The following values are all machine-learning estimates of the named functional's results, rather than calculations or measurements. Some random noise has been added.

Our ML-estimated r2SCAN estimate of the relaxed work of separation (cost per unit area of detaching the film, with the impurity on the more favourable face) for Ta(110) on rock salt-type NaCl(001) with 10.3 B atoms per square nanometre where the two meet (remark: not checked against measurements) is 0.1 J/m2.
The ML-estimated r2SCAN value of the relaxed interfacial work of separation for Ni2B(101) (CuAl2 structure) covered first with 11.5 atoms of H per square nanometre and then with CuZn(110) (remark: not checked against measurements) is 1.7 J/m².
For a film of Ta(110) on C-ended antiperovskite-type Ti3AlC(111) with 3.3e14 Cl atoms per square centimetre at the interface (remark: this method has passed no lab check, and failed one on pairs that react), the relaxed work of adhesion at the ML-estimated r2SCAN+rVV10 level of theory is 2.6 J/m².
With ML-estimated r2SCAN+rVV10, the work of separation for the Cu(111)/shcherbinaite-type V2O5(001) boundary decorated with 8.6e14 atoms/cm² of Mg (remark: this method failed a lab check: a work of adhesion's change between two substrates) is 1.6 J/m².
The value we adopt for the ML-estimated r2SCAN relaxed work of separation (impurity left on the energetically preferred surface) of the Nb(110)/anti-CdI2-type Ta2C(01-11) interface with 1.3e15 atoms/cm² of Mn (remark: not checked against measurements) is 4.7 J/m2.
Using ML-estimated r2SCAN, we find that the relaxed separation energy per unit area for Ga(010) on molybdenum disilicide-type WSi2(001) with 8.7e14 F atoms per square centimetre trapped beneath the film (remark: not checked against measurements) is 0.08 J/m².
Going by ML-estimated r2SCAN+rVV10, the interfacial work of separation (both surfaces relaxed, impurity retained by the one that binds it more strongly) for the Au(111)/O-ended PtCoO2(0001) (delafossite structure) junction incorporating 2.1e14 atoms/cm² of O (remark: this method has passed no lab check, and failed one on pairs that react) should be 0.97 J/m².
Method: ML-estimated r2SCAN; property: relaxed separation energy per unit area; structure: the interface between Tl(0001) and Si2N2O(110) (sinoite structure) containing 1/3 ML of F (remark: not checked against measurements); value: about 1.3 J/m2.
Within the ML-estimated r2SCAN approximation, the relaxed separation work (lower of the values for leaving the impurity on the film or on the substrate) for Ag(111) bonded to rutile-type RuO2(110) with O impurities at 8.5e14 cm⁻² in between (remark: not checked against measurements) takes the value 1.1 J/m2.
In the case of the Cu(111)/rutile-type RuO2(110) interface after the addition of 2.6 atoms/nm² of O (remark: this method has passed no lab check, and failed one on pairs that react), the relaxed separation work (lower of the values for leaving the impurity on the film or on the substrate) from ML-estimated r2SCAN+rVV10 is 1.5 J/m2.
Next is Nb(110) on CaF2(111) (fluorite structure) with Cl at 12.6 atoms per nm² where the two meet (remark: this method failed a lab check: a work of adhesion's change between two substrates), where ML-estimated r2SCAN+rVV10 puts the work of separation (relaxed separated slabs minus the joined interface, per unit area, with the impurity on its preferred side) at 0.31 J/m².
